ordered ZrI1.5Cl1.5 [Amm2] | ML-r2SCAN+rVV10 (remark: without LO-TO splitting) | highest zone-center phonon: 335 cm⁻¹
Cs2Ag2TiS4 [P4_2/mcm] | ML-r2SCAN+rVV10 (remark: without LO-TO splitting) | highest zone-center phonon: 427 cm⁻¹
BaZn3ScFeO7 [P63mc] | ML-DFT-r2SCAN (remark: without LO-TO splitting) | highest zone-center phonon: 702 cm⁻¹
La5Mg24 [I-43m] | ML-DFT-r2SCAN (remark: without LO-TO splitting) | highest zone-center phonon: 280 cm⁻¹
gadolinium oxyselenide [P-3m1] | ML-DFT-r2SCAN (remark: without LO-TO splitting) | highest zone-center phonon: 433 cm⁻¹
Ba2In2O5 [Ima2] | ML-r2SCANh (remark: without LO-TO splitting) | highest zone-center phonon: 660 cm⁻¹
ZnInAlO4 [R3m] | ML-DFT-r2SCAN (remark: without LO-TO splitting) | highest zone-center phonon: 711 cm⁻¹
V3Fe3Ni3B8Ru20 [P1] | ML-DFT-r2SCAN (remark: without LO-TO splitting) | highest zone-center phonon: 564 cm⁻¹
CuInAlTe4 [P-1] | ML-r2SCAN+rVV10 (remark: without LO-TO splitting) | highest zone-center phonon: 320 cm⁻¹
Cs2LiLuAs2 [Ibam] | ML-r2SCAN+rVV10 (remark: without LO-TO splitting) | highest zone-center phonon: 291 cm⁻¹
CaFeSe2F [P21] | ML-r2SCAN+rVV10 (remark: without LO-TO splitting) | highest zone-center phonon: 394 cm⁻¹
Sr4Ni3O9 [P321] | ML-DFT-r2SCAN (remark: without LO-TO splitting) | highest zone-center phonon: 663 cm⁻¹
KScGeBr6 [P-31c] | ML-r2SCAN+rVV10 (remark: without LO-TO splitting) | highest zone-center phonon: 262 cm⁻¹
NiGeSe [P2_1/c] | ML-DFT-r2SCAN (remark: without LO-TO splitting) | highest zone-center phonon: 284 cm⁻¹
Mg3Fe5Mo4O16 [P-1] | ML-r2SCAN+U (remark: without LO-TO splitting) | highest zone-center phonon: 677 cm⁻¹
Ca2ZrSn3O10 [P2_1] | ML-DFT-HSE06 (remark: without LO-TO splitting) | highest zone-center phonon: 776 cm⁻¹
K2Lu5InS10 [Pna2_1] | ML-DFT-r2SCAN (remark: without LO-TO splitting) | highest zone-center phonon: 359 cm⁻¹
LaY6MoSi8O28 [P1] | ML-DFT-r2SCAN (remark: without LO-TO splitting) | highest zone-center phonon: 1071 cm⁻¹
Mg2MnN2 [C2/m] | ML-DFT-r2SCAN (remark: without LO-TO splitting) | highest zone-center phonon: 672 cm⁻¹
K3Sr7Nb3PbSe3O14 [P-1] | ML-r2SCAN+rVV10 (remark: without LO-TO splitting) | highest zone-center phonon: 811 cm⁻¹
La3MgS4 [R-3m] | ML-DFT-r2SCAN (remark: without LO-TO splitting) | highest zone-center phonon: 296 cm⁻¹
K4HfS4 [I-42m] | ML-r2SCAN+rVV10 (remark: without LO-TO splitting) | highest zone-center phonon: 370 cm⁻¹
ruthenium diphosphide [P4_32_12] | ML-DFT-r2SCAN (remark: without LO-TO splitting) | highest zone-center phonon: 511 cm⁻¹
AgAu2MnTe4 [I-42m] | ML-DFT-r2SCAN (remark: without LO-TO splitting) | highest zone-center phonon: 185 cm⁻¹
CsLu2CuTe13Mo9Se9 [P-1] | ML-r2SCAN+rVV10 (remark: without LO-TO splitting) | highest zone-center phonon: 305 cm⁻¹
Th2Mo2O7 [I4_1/acd] | ML-r2SCAN+U (remark: without LO-TO splitting) | highest zone-center phonon: 684 cm⁻¹
Cs2PaF7 [C2/c] | ML-DFT-r2SCAN (remark: without LO-TO splitting) | highest zone-center phonon: 531 cm⁻¹
Li3BiTe3 [R-3] | ML-r2SCAN+rVV10 (remark: without LO-TO splitting) | highest zone-center phonon: 323 cm⁻¹
Sr3In8Te6Se6S3 [Cccm] | ML-r2SCAN+rVV10 (remark: without LO-TO splitting) | highest zone-center phonon: 324 cm⁻¹
Y5AlSi6O21 [C2] | ML-DFT-r2SCAN (remark: without LO-TO splitting) | highest zone-center phonon: 1081 cm⁻¹
SrLaAuSe3 [Pnma] | ML-r2SCAN+rVV10 (remark: without LO-TO splitting) | highest zone-center phonon: 186 cm⁻¹
Sr8ZnSi4Se2O20F6 [P-3] | ML-r2SCAN+rVV10 (remark: without LO-TO splitting) | highest zone-center phonon: 1037 cm⁻¹